According to ML-r²SCAN, amorphous Fe49B20Co21P10 (remark: a learned potential made the glass) has a mass density (ρ) of 7.27 g/cc.

At the ML-r²SCAN level, Mg₂Ni₃Ga₆ (R3̄m, No. 166) shows a Drude plasma energy ħΩ_p of 5.01 eV.

According to ML-r2SCAN with hybrid band edges, amorphous Ta0.6La0.4O2.1 on InAs (remark: a learned potential made the glass; this method failed a lab check) has a conduction band lineup (Ta₀.₆La₀.₄O₂.₁ measured from InAs) of 3.11 eV.

At the ML-r2SCAN+rVV10 level, amorphous Al₂O₃-La₂O₃ (42 mol% La₂O₃, balance Al₂O₃) (remark: a learned potential made the glass) shows a formation energy relative to the pure elements of -3.47 eV/atom.

According to ML-r2SCAN+rVV10, the (01-18) surface of Ba2GaAl (R3m) has a surface energy per unit area of 0.51 J m⁻².

At the ML-r²SCAN level, LaIr₂ on top of AlGaN₂(0001̄) shows an areal energy density of the interface of 1.46 J m⁻².

According to ML-r²SCAN, HfMnZn8Fe10Co2 (C2) has a Drude plasma energy ħΩ_p of 3.50 eV.

At the ML-r²SCAN level, Ac2Si3PtS8 (P-1) (remark: without LO-TO splitting) shows a maximum zone-center phonon frequency (no LO-TO splitting) of 617 cm-1.